Estimates, from a fitted model

Columns: ML-estimated high-frequency relative permittivity; ML-estimated enthalpy of formation from the elements [eV/atom]; ML-estimated modulus of elasticity [GPa]; ML-estimated volume per atom [Å³]
AgCrTe2 (silver chromium telluride) is 14 -0.32 48 25
orthorhombic DyInS3 (dysprosium indium sulfide) (space group Pnma) is 7.1 -1.52 78 22
BiSe3Rh is 19 -0.41 67 23
Ba2Mg2B12O22 is 2.7 -2.89 110 10.4
cubic Mg0.04Cd0.96O (magnesium cadmium oxide) (space group Fm-3m) is 5.2 -1.39 130 13.0
Ce3GaFeTe7 is 10 -1.21 53 30
Eu0.7125Ca0.2375Zn2P2 (europium calcium zinc phosphide) is 11 -0.84 100 20
Ho2AlNdO6 (holmium aluminum neodymium oxide) is 3.9 -3.80 210 12.7
MgFe2S4 (magnesium iron sulfide) is 8 -0.83 65 19.1
rhombohedral PrGe3H3O6 (space group R3m) is 3.9 -1.68 50 13.6
KTaSe2 (potassium tantalum selenide) is 10 -1.11 100 22
ZnPdGa2O6 (zinc palladium gallium oxide) is 5.4 -1.61 180 10.5
Ho2ZnO4 (holmium zinc oxide) is 3.7 -3.31 160 14.0
Dy2Ti1.95Zr0.05O7 (dysprosium titanium zirconium oxide) is 5.0 -3.65 260 11.8
Zn2CoSn2As5 (zinc cobalt tin arsenide) is 18 -0.23 100 22
PdRu3O9 (palladium ruthenium oxide) is 15 -0.95 210 10.8
V9O15.3S1.7 is 8 -2.41 190 10.5
YSbSe4 is 9 -0.97 47 27
CaCu2SnS4 (calcium copper tin sulfide) is 6.2 -0.90 52 22
V2SeO4 is 5.4 -2.04 80 13.5
SrCu3Ge4O12 is 4.6 -1.79 280 9.8
TlO2 (thallium oxide) is 6.8 -0.57 100 13.2
BMnAsO is 8 -1.14 110 13.4
Ce0.9Gd0.1S1.9 is 8 -2.19 90 23
K2ErBr5O15 is 3.1 -0.67 34 16.3
MnBi0.03Sb1.97Te4 is 30 -0.24 42 30
palladium monochloride (PdCl) is 6.9 -0.47 31 20
CuH2 (copper hydride) is 6.5 0.13 75 7.4
rhombohedral MnBi0.13Sb1.87Te4 (space group R-3m) is 32 -0.25 45 30
Cr2H7S4Cl7O15 is 2.7 -1.25 25 14.7
In0.9Sr0.1GaSb2 (indium strontium gallium antimonide) is 15 -0.21 61 31
KB(CrO4)2 is 3.5 -1.93 33 14.7